Machine-learning estimates, not calculations

At the estimated r2SCAN+rVV10 level, C2/m Gd$_3$BiO$_3$(20$\bar{1}$)/I4$_1$/a SrWO$_4$(112) shows a work of separation of 1.27 J/m².
According to estimated r2SCAN+rVV10, Pbam Y$_4$C$_5$(110)/P$\bar{3}$1m Ta$_2$N(10$\bar{1}$0) has a work of separation of 2.93 J/m².
According to estimated r2SCAN+rVV10, P6$_3$/mmc Mo$_2$GaC(0001)/P6$_3$/mmc InSe(0001) (remark: this method failed a lab check: work of separation) has a work of separation of 1.78 J/m².
At the estimated r2SCAN+rVV10 level, I4/mmm WSi2(001) on Cmc21 WP2(021) shows a work of separation of 2.24 J/m².
According to estimated r2SCAN+rVV10, Pm$\bar{3}$m ErMg(100)/Pm$\bar{3}$m Fe$_4$N(100) has a work of separation of 3.2 J/m².
At the estimated r2SCAN+rVV10 level, P-31m Ta2N(10-10) on R-3m BaTiF6(10-10) (remark: this method failed a lab check: work of separation) shows a work of separation of 1.15 J/m².
At the estimated r2SCAN+rVV10 level, P4/mmm NbRu(101)/R$\bar{3}$c CaCO$_3$(10$\bar{1}$4) (remark: this method failed a lab check: work of separation) shows a work of separation of 1.09 J/m².
According to estimated r2SCAN+rVV10, Imma BaAg2(112) on P42/mnm IrO2(100) has a work of separation of 2.73 J/m².